ML estimates for possibly hypothetical materials (not simulated directly).

- amorphous Si0.78Zn0.11B0.11O1.29N0.36: ML-r2SCAN with HSE06's shift (remark: a learned potential made the glass; this method failed a lab check) estimated Tauc gap 5.17 eV
- Au(001) on Sr2TiO4(001): ML-r2SCAN+rVV10 with HSE06 band edges electron barrier 1.66 eV
- Li2TaPaO6 in R3, #146: ML-r²SCAN static dielectric constant 26.5
- calcium stannate in Pnma, #62, hydrogen at an interstitial site (H_i): ML-DD-RSH-CAM (remark: further charges may be stable) transition level above valence band (+1/0) 5.49 eV
- ordered CdSn0.5Si0.5P2 in I-4, #82, substitutional bismuth impurity at the silicon site (Bi_Si): ML-r2SCAN with HSE06 band edges (remark: further charges may be stable) transition level above valence band (0/-1) 1.43 eV
- NaBaTiNbO6 in R3m, #160: ML-r2SCAN+rVV10 shear modulus 70 GPa
- ScZrCoCu in F-43m: ML-r²SCAN formation energy -0.21 eV per atom
- NdGa2Ni3H2Pt4 in Cmcm, #63: ML-r²SCAN formation energy -0.54 eV per atom
- Pd3Sn on diamond(111): ML-r²SCAN interface energy 4.21 J/m²
- bilayer TaSe4I: ML-r2SCAN+rVV10 (remark: this method failed a lab check) work of separation 0.271 J/m²
- Mg3NiO4 in P4/m: ML-r2SCAN+U bulk modulus 177 GPa
- LuBiFe2O6 in Pmn2_1, #31, (010) surface: ML-r²SCAN ionization potential 5.56 eV
- Sn(100) on BaWO4(001): ML-r2SCAN+rVV10 with HSE06 band edges electron barrier 2.15 eV
- Cs2KIrF6 in Fm-3m, (111) surface: ML-r²SCAN ionization potential 2.86 eV
- amorphous Hf0.6La0.4O1.8 on InAs: ML-r2SCAN with hybrid band edges (remark: a learned potential made the glass; this method failed a lab check) electron barrier 3.43 eV
- DyO in Pbca, #61, (111) surface: ML-r²SCAN surface energy 1.08 J/m²
- amorphous HfO2-SiO2-La2O3 (molar ratio 72.5:23.8:3.6): ML-r2SCAN with HSE06's shift (remark: a learned potential made the glass; this method failed a lab check) estimated Tauc gap 5.73 eV
- MnGe2TeS3 in P1: ML-r²SCAN formation energy -0.42 eV per atom
- amorphous MgO-Y2O3-SiO2-TiO2 (molar ratio 50.9:21.2:17:10.9): ML-r²SCAN (remark: a learned potential made the glass) estimated gap with tail states 3.57 eV
- RbYS2 in R-3m, #166: ML-r²SCAN electronic permittivity 4.42
- amorphous Al2O3-HfO2-WO3-TiO2 (molar ratio 62.6:14.6:11.4:11.4): ML-r2SCAN with HSE06's shift (remark: a learned potential made the glass; this method failed a lab check) estimated Tauc gap 4.28 eV
- SrCa8P6 in R-3, #148: ML-r2SCAN and r2SCAN+rVV10 electronic permittivity 6.30
- Zr6Ge5 in Ibam, (110) surface: ML-PBEsol work function 4.40 eV
- thorium triselenide in P2_1/m, #11: ML-r2SCAN+rVV10 hole mass 1.30 m_e